Compound	Theory	Remark	Mass density (ρ) [g/cm3]
amorphous La63Si23Al14 oxide	ML-r2SCAN+rVV10	a learned potential made the glass	5.24
melt-quenched amorphous Sn$_{0.51}$Al$_{0.36}$In$_{0.13}$O$_{1.76}$	ML-r2SCAN+rVV10	a learned potential made the glass	5.69